Machine-learning estimates, not calculations

According to estimated r²SCAN+rVV10, Cu<sub>3</sub>Au(100) [Pm-3m]/HfO<sub>2</sub>(010) [Pbca] (remark: this method failed a lab check: work of separation) has a work of separation W<sub>sep</sub> of 1.62 J m-2.

At the estimated r²SCAN+rVV10 level, Hf<sub>5</sub>Te<sub>4</sub>(110) [I4/m]/K<sub>3</sub>OI(100) [Pm-3m] (remark: this method failed a lab check: work of separation) shows a work of separation W<sub>sep</sub> of 1.23 J m-2.

According to estimated r²SCAN+rVV10, Fe<sub>4</sub>N(100) [Pm-3m]/YB<sub>2</sub>(11-20) [P6/mmm] has a work of separation W<sub>sep</sub> of 3.86 J m-2.

According to estimated r²SCAN+rVV10, MoTe<sub>2</sub>(001) [P2<sub>1</sub>/m]/PdCoO<sub>2</sub>(01-12) [R-3m] has a work of separation W<sub>sep</sub> of 0.69 J m-2.

According to estimated r²SCAN+rVV10, P4/mmm MnPd(001) on Fm-3m PrN(100) (remark: this method failed a lab check: work of separation) has a work of separation W<sub>sep</sub> of 2.07 J m-2.

According to estimated r²SCAN+rVV10, Li<sub>2</sub>AgSb(100) [F-43m]/SnTe(100) [Fm-3m] has a work of separation W<sub>sep</sub> of 1.01 J m-2.

At the estimated r²SCAN+rVV10 level, P63/mcm Hf5Al3N(0001) on P-3m1 NiTe2(0001) shows a work of separation W<sub>sep</sub> of 2.27 J m-2.

At the estimated r²SCAN+rVV10 level, TiSi<sub>2</sub>(010) [Cmcm]/YPt<sub>2</sub>(100) [Fd-3m] shows a work of separation W<sub>sep</sub> of 3.35 J m-2.

According to estimated r²SCAN+rVV10, CoSi<sub>2</sub>(111) [Fm-3m]/MoSi<sub>2</sub>(110) [I4/mmm] has a work of separation W<sub>sep</sub> of 3.02 J m-2.

According to estimated r²SCAN+rVV10, P6/mmm TaB2(10-11) on Fm-3m KCl(100) (remark: this method failed a lab check: work of separation) has a work of separation W<sub>sep</sub> of 0.51 J m-2.

At the estimated r²SCAN+rVV10 level, LaMg<sub>2</sub>(100) [Fd-3m]/Ag(100) [Fm-3m] shows a work of separation W<sub>sep</sub> of 1.85 J m-2.

At the estimated r²SCAN+rVV10 level, TmTl(110) [Pm-3m]/AlP(100) [F-43m] (remark: this method failed a lab check: work of separation) shows a work of separation W<sub>sep</sub> of 1.94 J m-2.

At the estimated r²SCAN+rVV10 level, I41/amd MoB(001) on I41md TaP(001) shows a work of separation W<sub>sep</sub> of 5.03 J m-2.

At the estimated r²SCAN+rVV10 level, LaMg(110) [Pm-3m]/SrHfO<sub>3</sub>(001) [Pnma] (remark: this method failed a lab check: work of separation) shows a work of separation W<sub>sep</sub> of 1.95 J m-2.

At the estimated r²SCAN+rVV10 level, Na(110) [Im-3m]/TiSi(210) [Pnma] shows a work of separation W<sub>sep</sub> of 1.08 J m-2.

At the estimated r²SCAN+rVV10 level, Al(111) on TiSi-ended Ti5Si3(10−11) (Mn5Si3 structure) (remark: this method has passed no lab check, and failed one on pairs that react) shows a work of separation W<sub>sep</sub> of 2.5 J m-2.